Estimated by a model fitted to DFT

The Ti_{Hf}-Kᵢ associate in HfZrO₄ [Pc] (an ordered alloy) was studied in surrogate HSE06 (remark: shallow levels aren't counted), where its (+/0) level's depth below the conduction band minimum equals 2.14 eV.

Within surrogate HSE06, the As_{Al}-Sn_{Al} associate in w-AlN (remark: shallow levels aren't counted) is found to have a (-/2-) level's depth below the conduction band minimum of 0.31 eV.

The C_{Hf}-Fᵢ associate in monoclinic HfO₂ was studied in estimated HSE06 (remark: shallow levels aren't counted), where its (-/3-) level's depth below the conduction band minimum equals 1.21 eV.

Mn on Ga's site next to a vacancy of Ga in InGaZnO4 [P2/m] (an ordered alloy) was studied in ML-HSE06 (remark: shallow levels aren't counted), where its (2-/3-) level's depth below the conduction band minimum equals 0.62 eV.

Within estimated HSE06, the Te_{C}-Nᵢ associate in 4H-SiC (remark: shallow levels aren't counted) is found to have a (2+/+) level's depth below the conduction band minimum of 2.84 eV.

Within ML-predicted HSE06, C on Ge's site next to Ru on Ge's site in diamond-cubic Ge [Fd-3m] (remark: shallow levels aren't counted) is found to have a (+/0) level's depth below the conduction band minimum of 0.3 eV.

B on N's site next to Hf on B's site in h-BN [P63/mmc] was studied in surrogate HSE06 (remark: shallow levels aren't counted), where its (+/0) level's depth below the conduction band minimum equals 3.46 eV.

Within surrogate HSE06, As on O's site next to interstitial Cu in alpha-quartz SiO2 [P3221] (remark: shallow levels aren't counted) is found to have a (3+/2+) level's depth below the conduction band minimum of 7.11 eV.

Within ML-predicted HSE06, the N_{O}-Re_{Be} associate in wurtzite BeO (remark: shallow levels aren't counted) is found to have a (-/2-) level's depth below the conduction band minimum of 1.5 eV.

Within estimated HSE06, the Ga_{O}-S_{O} associate in α-quartz GeO₂ (remark: shallow levels aren't counted) is found to have a (+/0) level's depth below the conduction band minimum of 2.12 eV.

The B_{C}-Nᵢ associate in C [Fd3̄m] was studied in estimated HSE06 (remark: shallow levels aren't counted), where its (+/0) level's depth below the conduction band minimum equals 5.16 eV.